Source of all values: a machine-learned model estimating the named method's output, not calculations or measurements. Some random noise has been added.

The predicted trapping energy (energy released when the neutral cluster binds one more neutral interstitial) for diamond-cubic Ge (Fd-3m) containing the W_i defect attached to the dopant-decorated vacancy GaV, using ML-predicted HSE06, is 3.2 eV.
If you need the relaxed adhesion energy (work per area to split the interface, minimized over which surface keeps the impurity) for the Rh(001)/LaAlO3(10-10) boundary decorated with titanium at 11.4 atoms per nm² (remark: not checked against measurements), ML-predicted r2SCAN gives 1.9 J/m^2.
With the ML-predicted r2SCAN+rVV10 functional, the relaxed work of separation for Sb(0001) on Si-terminated CoSi(111) with fluorine at 2.3 atoms per nm² where the two meet (remark: this method has passed no lab check, and failed one on pairs that react) works out to 0.7 J/m^2.
What does ML-predicted HSE06 give for the interstitial binding energy (relative to the existing neutral cluster and a distant neutral interstitial, positive if bound) of a single iron interstitial held at a vacancy decorated with four Te on adjacent substitutional sites in diamond cubic Si (Fd-3m)? 0.18 eV.
Estimated E$_b$ (neutral defects, energy cost of separating the pair) for Pd on Si's site next to interstitial H in zinc-blende SiGe (F-43m, an ordered alloy) (ML-predicted HSE06): about 2.04 eV.
Our ML-predicted HSE06 estimate of the binding energy (positive if they attract) (between neutral defects) for a vacancy of B next to Pd on B's site in BN (F-43m) is 3.2 eV.
The table lists the ML-predicted r2SCAN best-site segregation energy for cobalt at an interstitial site at the interface between BaGe6 (relaxed from COD 4341768) and Si(001) (remark: an idealized interface) as about -0.98 eV.
According to ML-predicted HSE06, the binding energy for neutral defects (positive = bound) for the complex formed by Co on a lattice site and an interstitial Hf atom in diamond cubic Si equals 2.12 eV.
We consider Ti on Ga's site next to interstitial C in zinc-blende GaSb (F-43m), for which the ML-predicted HSE06 binding energy (neutral pair from neutral constituents, positive if bound) is about 2.27 eV.
